Estimated by a model fitted to DFT

film of Fddd TiSi2 (001) on P63/mmc MoTe2 (0001) | estimated r2SCAN+rVV10 (remark: this method failed a lab check: work of separation) | work of separation per unit area: 0.68 J/m²
P-3m1 SrZn2As2(10-11) on I4/mmm Sr2ZnN2(110) | estimated r2SCAN+rVV10 | work of separation per unit area: 0.85 J/m²